These calculated values have been blurred a little, so none is exact

* polar orthorhombic HfO2, Ti_Hf substitution: approximate HSE06 thermodynamic charge transition level (0/-1) from the valence band 3.8 eV